Estimated by a model fitted to DFT

Calculations on R-3c TeO3(01-12) on Pnma SrCaGe(001) with ML-predicted r2SCAN+rVV10 yield a work of separation of 4.24 J/m².